Machine-learning estimates, not calculations

ZrSi2(001) on top of RbAgO(110)
functional: surrogate r2SCAN+rVV10
remark: this method failed a lab check: work of separation
work of interfacial separation: 1.04 J/m^2

MoB(112)/Rh(001) interface
functional: surrogate r2SCAN+rVV10
remark: this method has passed no lab check, and failed one on pairs that react
work of separation (WoS): 4.94 J/m^2

V3B4(001) on top of Y5Si3(10-10)
functional: surrogate r2SCAN+rVV10
work of interfacial separation: 3.47 J/m^2

F-43m AlP(100) on Fd-3m La2Sn2O7(100)
functional: surrogate r2SCAN+rVV10
work of interfacial separation: 4.32 J/m^2